Estimates for ideal, clean interfaces

Formula & Functional & Remark & Ideal work of separation [J/m²] \\
\hline
cubic CoSi$_2$(110) with a tetragonal Mo$_2$B(001) overlayer & ML-estimated r2SCAN+rVV10 & - & 4.74 \\
γ-Mg$_2$GeO$_4$(110) with a tetragonal HfH$_2$(101) overlayer & ML-estimated r2SCAN+rVV10 & this method failed a lab check: work of separation & 2.03 \\
trigonal SiO$_2$(10$\bar{1}$1) with a tetragonal BaTiO$_3$(110) overlayer & ML-estimated r2SCAN+rVV10 & - & 2.43 \\
P63/mmc AuSn(0001) on Pnma Ni2Si(001) & ML-estimated r2SCAN+rVV10 & - & 2.75 \\